fwiw the ML-estimated static dielectric constant of Co1 O9 P2 Sr3 is 9.7
Exercise 4. Use the fact that the ML-estimated static dielectric constant of La4 Mg2 O14 Pt3 is 24.
MnCoSnO5 has an ML-estimated relative permittivity of 19.